# Predictions of a model fitted to DFT (not first-principles results)

Task: estimate the ML-r2SCAN+rVV10 with HSE06 band edges result for a film of cubic Ca(111) on zinc-blende AgI(110) (remark: this method failed a lab check).
Answer: n-type Schottky barrier height 0.37 eV

Task: estimate the ML model of the study of adsorption in HSE06+D4 (starting from r2SCAN's structures) result for the (01-18) surface plane of Ca2 Ir1 Si1 (R3m, No. 160).
Answer: energy change on hydrogen adsorption using the HSE06 hybrid functional with Grimme's D4 dispersion -0.81 eV